Estimates for ideal, clean interfaces

ML-predicted r²SCAN+rVV10 run on hexagonal WN(10-12) deposited on orthorhombic YSi(010) finished: W_sep = 2.9 J m⁻²
ML-predicted r²SCAN+rVV10 run on tetragonal Sn(110) deposited on orthorhombic ZrPtGe(100) finished: W_sep = 2.6 J m⁻²
ML-predicted r²SCAN+rVV10 run on I222 Ag2BaSnS4(001) on Pa-3 MgTe2(110) finished: W_sep = 0.52 J m⁻²
ML-predicted r²SCAN+rVV10 run on I4/mmm In(001) on Cmcm LaRh(001) finished: W_sep = 2.07 J m⁻²
ML-predicted r²SCAN+rVV10 run on L12 ThRh3(111) deposited on hexagonal ScAl3C3(0001) (remark: this method failed a lab check: work of separation) finished: W_sep = 2.07 J m⁻²
ML-predicted r²SCAN+rVV10 run on hexagonal Ti5Si3(10-11) deposited on CsCl-type PrHg(110) finished: W_sep = 2.31 J m⁻²
ML-predicted r²SCAN+rVV10 run on hexagonal NbN(10-12) deposited on C15 NdMg2(100) finished: W_sep = 3.45 J m⁻²
ML-predicted r²SCAN+rVV10 run on Fddd TiSi2(001) on Fm-3m Au(100) finished: W_sep = 2.86 J m⁻²
ML-predicted r²SCAN+rVV10 run on rhombohedral Sb2Te2Se(0001) deposited on orthorhombic Cd2GeAs4(100) finished: W_sep = 0.35 J m⁻²
ML-predicted r²SCAN+rVV10 run on hexagonal Ti5Si3(10-11) deposited on cubic Ir(110) finished: W_sep = 5.91 J m⁻²
ML-predicted r²SCAN+rVV10 run on Pnma SrRuO3(010) on Pm-3m BaSnO3(110) (remark: this method failed a lab check: work of separation) finished: W_sep = 1.62 J m⁻²
ML-predicted r²SCAN+rVV10 run on rhombohedral Bi(01-12) deposited on rhombohedral MgCN2(01-12) (remark: this method failed a lab check: work of separation) finished: W_sep = 0.26 J m⁻²
ML-predicted r²SCAN+rVV10 run on cubic HoTl(110) deposited on cubic YH2(111) finished: W_sep = 1.48 J m⁻²
ML-predicted r²SCAN+rVV10 run on tetragonal Mn2Au(103) deposited on fcc Pt(110) finished: W_sep = 4.18 J m⁻²
ML-predicted r²SCAN+rVV10 run on cubic TiC(100) deposited on hexagonal AlB2(10-11) finished: W_sep = 2.51 J m⁻²
ML-predicted r²SCAN+rVV10 run on cubic V3Ge(110) deposited on cubic CdTe(110) (remark: this method failed a lab check: work of separation) finished: W_sep = 2.35 J m⁻²
ML-predicted r²SCAN+rVV10 run on I4/mmm ZrH2(101) on R-3c InF3(01-12) (remark: this method failed a lab check: work of separation) finished: W_sep = 1.69 J m⁻²
ML-predicted r²SCAN+rVV10 run on Fm-3m SrF2(111) on Fm-3m LiCl(100) finished: W_sep = 0.51 J m⁻²
ML-predicted r²SCAN+rVV10 run on hexagonal Ru(0001) deposited on cubic Li2S(111) (remark: this method failed a lab check: work of separation) finished: W_sep = 0.92 J m⁻²
ML-predicted r²SCAN+rVV10 run on Pm-3n W(100) on Fm-3m ThN(110) finished: W_sep = 3.52 J m⁻²
ML-predicted r²SCAN+rVV10 run on cubic LaMg(100) deposited on orthorhombic SrZrO3(010) (remark: this method failed a lab check: work of separation) finished: W_sep = 2.25 J m⁻²
ML-predicted r²SCAN+rVV10 run on β-Ta2N(0001) deposited on bcc Ta(111) finished: W_sep = 4.72 J m⁻²
ML-predicted r²SCAN+rVV10 run on Fm-3m Pd(110) on Pnma Pd3B(010) finished: W_sep = 3.3 J m⁻²
ML-predicted r²SCAN+rVV10 run on tetragonal ZrS(001) deposited on marcasite-type CuSe2(010) finished: W_sep = 0.64 J m⁻²